Estimates for ideal, clean interfaces

estimated r2SCAN+rVV10 gives R-3c LaAlO3(01-12) on Fm-3m CeO2(110) a work of separation W_sep of 1.31 J/m². estimated r2SCAN+rVV10 gives Co (100) [Fm-3m]/CdP2 (110) [Pna21] (remark: this method failed a lab check: work of separation) a work of separation W_sep of 2.92 J/m².